Estimates from a network trained on simulations for real and hypothetical materials.

## H₈NaRb₃S₈Tl₄ (space group P2)
ML-DFT-r2SCAN results
conduction-band effective mass: 0.55 m_e

## GaSb₉ (space group Cm)
ML-r2SCAN+rVV10 results
Drude plasma frequency: 2.07 eV

## Be₄N₄Zr (space group C2/c)
ML-TASK results
estimated band gap: 2.54 eV

## amorphous Si₀.₆₉P₀.₃₁O₂.₁₆
ML-r2SCAN+rVV10 results
remark: a learned potential made the glass
elastic modulus (E): 60 GPa

## Hf4Ru7Ge6 (space group Pmmn)
ML-DFT-r2SCAN results
remark: without LO-TO splitting
highest Γ-point phonon frequency: 293 cm^-1

## Ta(110)/layered boron nitride-structured BN(0001)
ML-r2SCAN+rVV10 results
remark: this method failed a lab check
interfacial cleavage energy: 0.43 J m⁻²

## C₂Ga₁₉Hf₆Si₃ (space group P6₃/mmc)
ML-DFT-r2SCAN results
Drude plasma frequency: 3.41 eV

## amorphous Al58Ba42 oxynitride with 17% N
ML-r2SCAN+rVV10 results
remark: a learned potential made the glass
volumetric mass density: 4.34 g cm⁻³

## In₀.₆₂₅Ga₀.₃₇₅P₀.₁₈₇₅Sb₀.₈₁₂₅/GaSb on AlP(001)
ML-HSE06 with spin–orbit coupling results
remark: this method failed a lab check
E_v(first layer) - E_v(second layer): 0.02 eV

## Al₂BiO₄ (space group P4/nnc)
ML-r2SCAN+rVV10 results
conduction-band effective mass: 1.54 m_e

## VP(101̄0) contact on Na₂Se(111)
ML-r2SCAN+rVV10 with HSE06 band edges results
remark: this method failed a lab check
n-type SBH: 2.29 eV

## As₄Be₂GeSi(1 1 6) surface (space group I4̄)
ML-r2SCAN+rVV10 results
γ_surf: 1.18 J m⁻²

## CsLi₂O₁₂Si₄Ta (space group P1̄), Ta monovacancy
ML-r2SCAN with HSE06 band edges results
remark: further charges may be stable
(0/−1) defect level above the top of the valence band: 2.17 eV

## InAlAs (In content 31.25%)/GaAsP (P content 87.5%) on GaAs₀.₃₇₅Sb₀.₆₂₅(110)
ML-HSE06 with spin–orbit coupling results
remark: this method failed a lab check
E_v(first layer) - E_v(second layer): -0.23 eV

## β-(Al₀.₃₇₅Ga₀.₆₂₅)₂O₃/β-AlGaO₃ on β-Al₁.₂₅Ga₀.₇₅O₃(010)
an ML model of a dielectric-dependent hybrid with spin–orbit coupling results
remark: this method failed a lab check
E_v(first layer) - E_v(second layer): 0.03 eV

## GaAlF6 (space group P312)
ML-DFT-r2SCAN results
conduction-band effective mass: 0.56 m_e

## amorphous In₀.₅₉Hf₀.₂₂La₀.₁₅Si₀.₀₄O₁.₆₃
ML-r2SCAN+rVV10 results
remark: a learned potential made the glass
formation energy: -2.61 eV atom⁻¹

## Ba₆BeCa₃O₃₂Sr₂V₈ (space group R3̄m), temperature: 300
ML-DFT-r2SCAN results
isotopically pure average lattice thermal conductivity at 300 K (r2SCAN, BTE): 0.98 W/(m·K)

## Ag₂CeK₂OS₃ (space group P1̄)
ML-r2SCAN+rVV10 results
conduction-band effective mass: 33 m_e

## two-layer ZrOsS₄
ML-r2SCAN+rVV10 results
remark: this method failed a lab check
reversible work of separation per unit interface area: 0.328 J m⁻²

## LiN₃Ta₂ (space group C2/m)
ML-DFT-r2SCAN results
elastic shear modulus: 168 GPa

## Al₂Au₃Pd₄ (space group C2/m)
ML-DFT-r2SCAN results
E_form: -0.51 eV atom⁻¹

## BrH₂NdO₂ (space group P2₁/m)
ML-DFT-r2SCAN results
E_form: -2.18 eV atom⁻¹

## Cs2Sr2Te3 (space group R-3m), (10-17) surface
ML-r2SCAN+rVV10 results
γ_surf: 0.29 J m⁻²